Machine-learned estimates follow: all values approximate what the named method would give, and none is a calculation or measurement. Some random noise has been added.

Turning to the interface between indium(101) and hafnium oxide (001) (tetragonal zirconia structure) containing 1.2e15 boron atoms per square centimetre (remark: this method failed a lab check: a work of adhesion's change between two substrates), the estimated r2SCAN+rVV10 relaxed separation energy per unit area amounts to 0.3 J/m².
Density functional theory with estimated r2SCAN+rVV10 puts the work of separation after relaxation for the copper(111)/lanthanum oxyorthosilicate (100) (X1 oxyorthosilicate structure) interface with carbon impurities at 7.6e14 cm⁻² (remark: this method failed a lab check: a work of adhesion's change between two substrates) at 0.6 J/m².
Question: For the interface between palladium(001) and niobium nitride (001) (rock salt structure) containing 1/4 ML of hydrogen (remark: not checked against measurements), what is the relaxed interfacial work of separation in estimated DFT-r2SCAN? Answer: about 2.0 J/m².
Estimated r2SCAN+rVV10 separation energy per unit area (after relaxation, impurity kept on the side that minimizes the energy) for lanthanum(001) in contact with B-ended titanium diboride (0001) (aluminium diboride structure) across an interface containing sulfur at an areal density of 7.4 nm^-2 (remark: this method has passed no lab check, and failed one on pairs that react): 3.1 J/m².
Note that the estimated r2SCAN+rVV10 relaxed work of adhesion for an interface holding boron at a dose of 1.9e14 cm^-2 between rhodium(111) and platinum silicide (011) (MnP structure) (remark: this method has passed no lab check, and failed one on pairs that react) is 3.9 J/m².
If estimated r2SCAN+rVV10 is used for alumina(11$\bar{2}$0) (corundum structure) coated with copper(111), with oxygen at a coverage of 2/3 ML at the boundary (remark: this method failed a lab check: a work of adhesion's change between two substrates), the resulting interfacial work of separation (both surfaces relaxed, impurity retained by the one that binds it more strongly) is 1.3 J/m².
The work of separation obtained with estimated DFT-r2SCAN for platinum(111) deposited over 8.4 titanium atoms per square nanometre on magnesium aluminate (001) (spinel structure) (remark: not checked against measurements) is 0.7 J/m².
We report the estimated r2SCAN+rVV10 relaxed work of adhesion for the rhodium(001)/thorium dioxide (111) (fluorite structure) interface with 6.5e14 atoms/cm² of manganese (remark: this method failed a lab check: a work of adhesion's change between two substrates) as 1.7 J/m².
With the estimated DFT-r2SCAN functional, the relaxed separation work for B-ended hafnium diboride (0001) (aluminium diboride structure) coated with aluminum(111), with 5.0e14 carbon atoms per square centimetre at the boundary (remark: not checked against measurements) works out to 2.1 J/m².
Result for a film of ruthenium(0001) on tantalum nitride (11$\bar{2}$0) (ε-TaN structure) with 8.6 carbon atoms per square nanometre at the interface (remark: not checked against measurements), estimated DFT-r2SCAN level, relaxed work of separation: about 2.1 J/m².
With the estimated r2SCAN+rVV10 functional, the relaxed adhesion energy (work per area to split the interface, minimized over which surface keeps the impurity) for tantalum(110) in contact with titanium nitride (110) (rock salt structure) across an interface containing 6.8e14 phosphorus atoms per square centimetre (remark: this method has passed no lab check, and failed one on pairs that react) works out to 2.1 J/m².
We report the estimated DFT-r2SCAN relaxed interfacial work of separation for a layer of titanium nitride (001) on a substrate of niobium pentoxide (111) (B-type pentoxide structure) with carbon at an areal density of 9.9 nm^-2 sandwiched between them (remark: not checked against measurements) as 0.21 J/m².
The short answer is that the estimated r2SCAN+rVV10 relaxed work of separation (impurity left on the energetically preferred surface) for the molybdenum(110)/Co-ended cobalt monosilicide (111) (FeSi structure) interface with fluorine at an areal density of 6.0 nm^-2 (remark: this method has passed no lab check, and failed one on pairs that react) is 1.8 J/m².
Question: For Ti-ended titanium silicon carbide (0001) (312 MAX structure) covered first with nitrogen at 1.8 atoms per nm² and then with rhodium(111) (remark: this method has passed no lab check, and failed one on pairs that react), what is the interfacial work of separation (both surfaces relaxed, impurity retained by the one that binds it more strongly) in estimated r2SCAN+rVV10? Answer: about 5.17 J/m².
With estimated DFT-r2SCAN, the work of separation for the interface between nickel(001) and tantalum nitride (001) (rock salt structure) containing carbon at a coverage of 1/4 ML (remark: not checked against measurements) is about 2.92 J/m².
For reference, the estimated DFT-r2SCAN relaxed separation energy per unit area for iridium(111) on B-ended titanium diboride (0001) (aluminium diboride structure) with boron at a coverage of 2/3 ML trapped beneath the film (remark: not checked against measurements) is 3.5 J/m².
Property: relaxed separation work; system: lead(001) in contact with tungsten disilicide (110) (molybdenum disilicide structure) across an interface containing an amount of zirconium equivalent to 1/4 ML (remark: this method has passed no lab check, and failed one on pairs that react); estimated r2SCAN+rVV10 value: 1.9 J/m².
What does estimated r2SCAN+rVV10 give for the relaxed work of separation (impurity left on the energetically preferred surface) of the lanthanum(111)/tantalum carbide (110) (rock salt structure) interface after the addition of 0.86 ML of hydrogen (remark: this method has passed no lab check, and failed one on pairs that react)? about 4.0 J/m².
